cubic Nb3Sn(110) on orthorhombic BaCu2S2(100) was studied in ML-r²SCAN+rVV10 with HSE06 band edges (remark: this method failed a lab check), where its φBn equals 1.0 eV.
Within ML-DFT (r2SCAN), Ga2Sb2Co4N2H16S7 (space group C2/c) is found to have an electronic part of the relative permittivity at the r²SCAN level of 5.9.
Within ML-DFT (r2SCAN), Y2GaSi3 (001) (space group Imm2, #44) is found to have a WF of 4.1 eV.
bilayer SnBi2Se4 was studied in ML-r²SCAN+rVV10 (remark: this method failed a lab check), where its work of adhesion (Wad) equals 0.30 J/m².
Within ML-DFT (r2SCAN), Ba2NbN3 (space group Cmc21) (remark: without LO-TO splitting) is found to have a top zone-centre optical mode of 839 1/cm.
ScP2O4Cl (space group P2, #3) was studied in ML-DFT (r2SCAN), where its B0 equals 26 GPa.
Within ML-DFT (r2SCAN), AuGaSiO5 (311) (space group Aem2, #39) (from the bulk band edges) is found to have a VBM depth below vacuum of 7.9 eV.
La2ZrO5 (space group Pnma, #62) was studied in ML-r²SCANh, where its high-frequency dielectric constant ε∞ equals 4.1.
Within ML-DFT (r2SCAN), V2CrCu2SnS8 (space group Cm, #8) is found to have a formation energy of -0.8 eV/atom.
a Ge/Ge0.1875Si0.8125 heterostructure on a (001) Si0.5Ge0.5 substrate was studied in ML-HSE06+SOC (remark: this method failed a lab check), where its valence band lineup (Ge measured from Si0.8125Ge0.1875) equals 0.7 eV.
Within ML-r²SCAN+rVV10, trigonal Nd2O3(0001) on top of cubic Cu2O(111) (remark: this method failed a lab check) is found to have an ideal work of separation (W_sep) of 1.4 J/m².
Within ML-DFT (r2SCAN), TaSn2 (space group Fm-3m) (remark: without LO-TO splitting) is found to have a top zone-centre optical mode of 169 1/cm.
Within ML-DFT (PBEsol), Hf3Si2C (space group Cmmm, #65) is found to have a resistivity ρ at 300 K of 29 micro-ohm cm.
amorphous silicon-boron-carbon (19 at.% Si, 10 at.% B and 71 at.% C, ρ = 1.640 g/cm³) was studied in ML-r²SCAN+rVV10 (remark: a learned potential made the glass), where its E equals 111 GPa.
Within ML-DFT (r2SCAN), C13H18BrNO2S (space group P-1, #2) is found to have an electronic part of the relative permittivity at the r²SCAN level of 2.7.
Within ML-DFT (r2SCAN), a neutral S monovacancy in MgHfS3 (space group P2_1/c, #14) (μ_S at the S-rich limit) is found to have a defect formation energy of 4.0 eV.
Within ML-r²SCAN+rVV10, a-Pb0.57Ti0.43Ox (remark: a learned potential made the glass) is found to have an E of 46 GPa.
Within an ML model of a dielectric-dependent hybrid+SOC, a NaSbO3/Bi0.5Y0.5ScO3 heterostructure on a (001) AgSbO3 substrate (remark: this method failed a lab check) is found to have a valence band lineup (NaSbO3 measured from Y0.5Bi0.5ScO3) of -1.8 eV.
The (13-41) surface of Pt2BBr7F24 (space group R3m) was studied in ML-r²SCAN+rVV10, where its specific surface energy equals 0.2 J/m².
Na2LaYS4 (space group P2/m, #10) was studied in ML-hybrid DFT (HSE06), where its estimated band gap equals 3.2 eV.
A dilute S solute in Re (space group P6_3/mmc, #194) was studied in ML-DFT (r2SCAN), where its E_sol relative to the pure solute element equals 1.9 eV.
Within ML-hybrid DFT (HSE06), Zn2Al2PN5 (010) (space group Cc, #9) (from the bulk band edges) is found to have a VBM depth below vacuum of 6.3 eV.
Within ML-hybrid DFT (HSE06), Ca5Si3O11 (space group C2/m) is found to have an estimated band gap of 6.1 eV.
a-La0.5Zr0.32Hf0.18Ox was studied in ML-DFT (r2SCAN) (remark: a learned potential made the glass), where its static dielectric constant equals 24.